# Output of a DFT surrogate (not simulated directly)

When Tb at the Sr position in monoclinic Sr$_{2}$AlGeP (P2$_{1}$/m) (in the growth that favours it most) is calculated with ML-r²SCAN+rVV10 with HSE06 band edges (remark: further charges may be stable), the formation energy with Fermi level at valence band top (charge +1) is 0.35 eV.
When La at the Ba position in hexagonal Ba$_{3}$Te$_{2}$O$_{9}$ (P6$_{3}$/mmc) (in the growth that favours it most) is calculated with ML-r²SCAN with HSE06 band edges (remark: further charges may be stable), the formation energy with Fermi level at valence band top (charge +1) is -1.89 eV.
We ran ML-r²SCAN with HSE06 band edges on C on Sb's site in Na3SbO3 (I-43m) (in the growth that favours it most) (remark: further charges may be stable) and found that its formation energy with Fermi level at valence band top (charge +1) is 1.89 eV.
We ran ML-r²SCAN+rVV10 with HSE06 band edges on F at the Te position in orthorhombic Bi$_{2}$Se$_{2}$Te (Pnma) (in the growth that favours it most) (remark: further charges may be stable) and found that its formation energy with Fermi level at valence band top (charge +1) is 0.01 eV.
We ran ML-r²SCAN with HSE06 band edges on F at the S position in monoclinic Ge(SeS$_{3}$)$_{2}$ (P2$_{1}$/c) (in the growth that favours it most) (remark: further charges may be stable) and found that its formation energy with Fermi level at valence band top (charge +1) is -0.07 eV.
When Se on Rb's site in RbCu2Br3 (Pnma) (in the growth that favours it most) is calculated with ML-r²SCAN+rVV10 with HSE06 band edges (remark: further charges may be stable), the formation energy with Fermi level at valence band top (charge +1) is 0.84 eV.
When Cl at the O position in monoclinic MgZn$_{3}$O$_{4}$ (Cm) (in the growth that favours it most) is calculated with ML-r²SCAN with HSE06 band edges (remark: further charges may be stable), the formation energy with Fermi level at valence band top (charge +1) is -1.80 eV.
When O at the S position in tetragonal C$_{12}$H$_{20}$S$_{6}$ (I4$_{1}$/a) (in the growth that favours it most) is calculated with ML-r²SCAN+rVV10 with HSE06 band edges (remark: further charges may be stable), the formation energy with Fermi level at valence band top (charge +1) is 0.25 eV.